β-Al1.25In0.5Ga0.25O3/β-Al0.75Ga1.25O3 on β-Al0.5In0.25Ga1.25O3(010); an ML model of a dielectric-dependent hybrid + SOC (remark: this method failed a lab check); ΔE_c (β-Al0.75Ga1.25O3 relative to β-Al1.25In0.5Ga0.25O3): 0.34 eV
SrSnxTi1−xO3 (x = 0.25)/KTaO3 grown on AgNbO3(001); an ML model of a dielectric-dependent hybrid + SOC (remark: this method failed a lab check); ΔE_c (KTaO3 relative to SrSn0.25Ti0.75O3): -0.18 eV
PbTiO3/KNb0.75Sb0.25O3 on La0.5Y0.5ScO3(001); an ML model of a dielectric-dependent hybrid + SOC (remark: this method failed a lab check); ΔE_c (KNb0.75Sb0.25O3 relative to PbTiO3): -0.38 eV
β-AlxIn1−xGaO3 (x = 0.5)/β-(AlxGa1−x)2O3 (x = 0.625) grown on β-Al1.5Ga0.5O3(−201); an ML model of a dielectric-dependent hybrid + SOC (remark: this method failed a lab check); ΔE_c (β-Al1.25Ga0.75O3 relative to β-Al0.5In0.5GaO3): 1.20 eV
PbHfO3/Ba0.5Sr0.5Zr0.75Sn0.25O3 grown on NaTaO3(001); an ML model of a dielectric-dependent hybrid + SOC (remark: this method failed a lab check); ΔE_c (Ba0.5Sr0.5Zr0.75Sn0.25O3 relative to PbHfO3): 1.73 eV
KxNa1−xNbO3 (x = 0.5)/AgTaO3 grown on SrTiO3(001); an ML model of a dielectric-dependent hybrid + SOC (remark: this method failed a lab check); ΔE_c (AgTaO3 relative to K0.5Na0.5NbO3): 0.74 eV
KTaxSb1−xO3 (x = 0.5)/SrHfO3 grown on PbSnO3(001); an ML model of a dielectric-dependent hybrid + SOC (remark: this method failed a lab check); ΔE_c (SrHfO3 relative to KTa0.5Sb0.5O3): 1.73 eV
SrTiO3/BaxPb1−xTiO3 (x = 0.5) grown on K0.5Na0.5Ta0.5Nb0.5O3(001); an ML model of a dielectric-dependent hybrid + SOC (remark: this method failed a lab check); ΔE_c (Ba0.5Pb0.5TiO3 relative to SrTiO3): -0.19 eV